ML estimates:

With ML-r2SCAN+U, we obtain for SrCaCeIrO6 (C2, No. 5) a μ_0M of 0.06 T.
With ML-r2SCAN meta-GGA, we obtain for Ag3Ga (Pm-3m, No. 221) a R at λ = 650 nm of 88 %.
With ML-r2SCAN meta-GGA, we obtain for Ca3SiO4S (Pnma, No. 62) an atomic volume of 15 Å^3/atom.
Calculations on MnAlVO6 (P-31c) with ML-r2SCAN+U shifted to the HSE06 gap yield a refractive index perpendicular to the c axis at 589 nm of 3.2.
Calculations on InFeRuGe (F-43m, No. 216) with ML-r2SCAN meta-GGA yield a vib. free energy (100 K) of 25 meV/atom.
With ML-DFT-LDA, we obtain for TaNb2Au (P42/mmc, No. 131) a modulus of elasticity of 202 GPa.
With ML-r2SCAN shifted to the HSE06 gap, we obtain for BaFeO2 (C2/m, No. 12) a zero-frequency electronic birefringence Δn(0) of 0.11.
Calculations on Pt2Sc2O7 (Fd-3m, No. 227) (at T = 300 K) with ML-r2SCAN meta-GGA yield a frequency below which phonons contribute 90% of κ_L of 145 cm-1.